Estimates, from a fitted model

Columns: ML-estimated band-gap energy [electron-volts]; ML-estimated formation enthalpy [eV/atom]; ML-estimated bulk modulus [GPa]; ML-estimated characteristic Debye temperature [kelvin]; ML-estimated volume per atom [Å³/atom]
Cu8SnS6: 1.24, -0.31, 72, 270, 16.79
Ag2GeMgS4: 2.73, -0.66, 58, 250, 22.1
Mg3Sb1.62Bi0.38: 0.43, -0.47, 41.3, 210, 26.4
Br10Cs6HgPb: 3.37, -1.65, 11.2, 100, 41.3
BCo2GdO6: 1.92, -2.32, 181, 510, 9.65
Ce1.33Ti0.67O4: 2.96, -3.63, 196, 480, 12.39
PbBi0.7P1.3Te4: 0.46, -0.17, 31.7, 150, 30.9
Bi2Te0.04S2.96: 1.17, -0.30, 36.9, 190, 25.2